Machine-learning estimates, not calculations

Compound & Method & Remark & Work of separation per unit area [J/m2] \\
\hline
CsCl-type TbZn(110)/tetragonal AgTcO4(112) & estimated r2SCAN+rVV10 & this method failed a lab check: work of separation & 3.41 \\